{"formula": "La₃As₄P₂(110) slab", "sg": "No. 137", "xc": "ML-r²SCAN", "surface energy [J/m²]": 0.63}
{"formula": "junction between In₀.₄₃₇₅Ga₀.₅₆₂₅As₀.₃₇₅Sb₀.₆₂₅ and AlAsSb (37.5% Sb), pseudomorphic on Al₀.₇₅Ga₀.₂₅Sb(001)", "xc": "ML-HSE06 with spin–orbit coupling", "remark": "this method failed a lab check", "electron barrier from the first layer into the second [eV]": 0.52}
{"formula": "ordered HfGe₀.₅Si₀.₅O₄", "sg": "No. 2", "case": "Agᵢ center", "xc": "an ML model of the study of a defect (r²SCAN, against HSE06's band edges)", "remark": "further charges may be stable", "defect's formation energy in mid-gap, under the growth that favours it [eV]": 6.41}
{"formula": "Ru₂Ir₂Cu", "sg": "No. 81", "xc": "ML-r²SCAN", "energy of formation [eV per atom]": 0.04}
{"formula": "Ca₂PdMo₄Ge₃", "sg": "No. 115", "xc": "ML-r²SCAN", "energy of formation [eV per atom]": -0.29}
{"formula": "SrMgI₄(110) slab", "sg": "No. 63", "xc": "ML-r²SCAN+rVV10", "ionization potential [eV]": 6.78}
{"formula": "SrRh₄As₁₂", "sg": "No. 204", "xc": "ML-r²SCAN", "plasma frequency [eV]": 2.21}
{"formula": "W₃Ni/a-SiO₂", "xc": "ML-r²SCAN", "remark": "a learned potential made the glass", "unrelaxed work of separation [J/m²]": 1.46}